# Estimates from a network trained on simulations (not simulated directly)

When diamond(111) with a lanthanum monoselenide overlayer is calculated with ML-r2SCAN with HSE06 band edges (remark: this method failed a lab check), the n-SBH is 3.91 eV.

We ran ML-r²SCAN on a pair of Ag_Pd and Pd_Ag antisite defects in Pd2AgSc3 in P4/mmm (charge: 0) and found that its total energy change on exchanging the positions of two nearby atoms is 0.05 eV.

We ran ML-r²SCAN on a crystalline CrNb gate electrode on alumina (remark: a learned potential made the glass; this method failed a lab check) and found that its EWF is 3.89 eV.

We ran ML-r²SCAN on InNaCs2P2 in Ibam and found that its r2SCAN electronic dielectric constant is 6.10.

We ran ML-r2SCAN+rVV10 on Pa8La9Ba3O4 in Pc and found that its shear modulus is 23.9 GPa.

We ran ML-r2SCAN+rVV10 on melt-quenched amorphous Si0.853B0.147:H (25 at.% H, mass density 2.152 g cm⁻³) (remark: a learned potential made the glass) and found that its formation energy E_f is 0.23 eV per atom.

We ran ML-r²SCAN on a dilute P solute in Zn in Fm-3m and found that its enthalpy of solution from the pure element is 0.83 eV.

When the (110) facet of SrBa2Ge3O9 in Cmm2 (from the bulk band edges) is calculated with ML-HSE, the ionization potential is 7.01 eV.

When MnTi7MgN10 in I4_1/amd is calculated with ML-r²SCAN, the shear modulus is 191 GPa.

When Si4GeC4 in Pnma is calculated with ML-r²SCAN, the predicted energy gap is 0.98 eV.

When melt-quenched amorphous zinc lutetium germanium oxide (Lu/(Zn+Lu+Ge) = 0.1, Ge/(Zn+Lu+Ge) = 0.06) is calculated with ML-r2SCAN+rVV10 (remark: a learned potential made the glass), the mass per unit volume is 6.01 g/cm3.

When Al2SrBa2Si2 in Immm is calculated with ML-r²SCAN, the ΔHf is -0.46 eV per atom.

When amorphous Sn0.9Hf0.1O2 on SiGe is calculated with ML-r2SCAN with hybrid band edges, after melting in r2SCAN (remark: this method failed a lab check), the electron barrier height is -0.98 eV.

When the C interstitial (C_i) in ordered Ga0.5Al0.5Sb0.5As0.5 in R3m is calculated with an ML model of the study of a defect (r2SCAN, against HSE06's band edges) (remark: further charges may be stable), the ΔHf of the defect at EF = E_VBM + Eg/2 in its most favorable growth limit is 3.93 eV.

We ran ML-r²SCAN on GaNb6Ti in F-43m and found that its ΔHf is -0.08 eV per atom.

We ran ML-r²SCAN on MgPd15Zn4 in R3m and found that its predicted energy gap is 0.00 eV.

When Co2Zr9Th3P4 in P2/c is calculated with ML-r²SCAN, the ħω_p is 2.06 eV.

When the (11-21) facet of zirconium in P6/mmm is calculated with ML-r²SCAN, the work function Φ is 3.41 eV.

We ran ML-r2SCAN+rVV10 on dysprosium(10-10) (P6_3/mmc)/strontium zirconate (101) (Pnma) (remark: this method failed a lab check) and found that its W_sep is 1.92 J m⁻².

When NiGaLaO4 in Imma is calculated with ML-r²SCAN, the shear modulus is 62 GPa.

When GaSr2AtS2O12 in C2/m is calculated with ML-r²SCAN, the hole eff. mass is 8.2 m_0.

We ran ML-r2SCAN+rVV10 on amorphous Al68B20Zn12 oxide (remark: a learned potential made the glass) and found that its formation energy E_f is -2.91 eV per atom.

When melt-quenched amorphous AlTaWOx (Al:Ta:W = 52:34:14) is calculated with ML-r²SCAN (remark: a learned potential made the glass), the dielectric constant κ (static) is 10.9.

When AlLiGe2N4 in Pc is calculated with ML-HSE, the predicted energy gap is 4.58 eV.